Estimated by a model fitted to DFT

When a Re(10$\bar{1}$0)/cubic TaN(100) stack is calculated with ML-r2SCAN+rVV10, the interface separation energy is 3.78 J m⁻².
We ran ML-r2SCAN+rVV10 on a β-Co(100)/BiGaO$_{3}$(001) stack (remark: this method failed a lab check: work of separation) and found that its interface separation energy is 1.32 J m⁻².
When an YB$_{6}$(111)/B$_{13}$C$_{2}$(0001) stack is calculated with ML-r2SCAN+rVV10, the interface separation energy is 3.52 J m⁻².
When Pm-3m ErMg(100) on P-3m1 Ti2O(01-11) is calculated with ML-r2SCAN+rVV10, the interface separation energy is 2.36 J m⁻².
When I-42d MgGeP2(001) on Pa-3 PtAs2(100) is calculated with ML-r2SCAN+rVV10, the interface separation energy is 1.67 J m⁻².
When Ir(001) on TiO2(001) (brookite structure) is calculated with ML-r2SCAN+rVV10 (remark: this method failed a lab check: a work of adhesion's change between two substrates), the work of interfacial separation per unit area is 1.41 J m⁻².
We ran ML-r2SCAN+rVV10 on R-3m Bi3Se4(0001) on P213 RhSi(111) and found that its interface separation energy is 1.76 J m⁻².
When a KTbS$_{2}$(0001)/cubic ZrO$_{2}$(111) stack is calculated with ML-r2SCAN+rVV10, the interface separation energy is 0.23 J m⁻².
When Cmc21 MoP2(010) on Pm-3m ZrRu(100) is calculated with ML-r2SCAN+rVV10, the interface separation energy is 3.96 J m⁻².
We ran ML-r2SCAN+rVV10 on a Pt(100)/TlBr(110) stack (remark: this method failed a lab check: work of separation) and found that its interface separation energy is 1.26 J m⁻².
We ran ML-r2SCAN+rVV10 on a LaPt$_{2}$(111)/Si(110) stack (remark: this method failed a lab check: work of separation) and found that its interface separation energy is 2.99 J m⁻².
When the Ir(111)/NaTaO$_{3}$(010) (orthorhombic perovskite type) interface is calculated with ML-r2SCAN+rVV10 (remark: this method failed a lab check: a work of adhesion's change between two substrates), the work of interfacial separation per unit area is 0.81 J m⁻².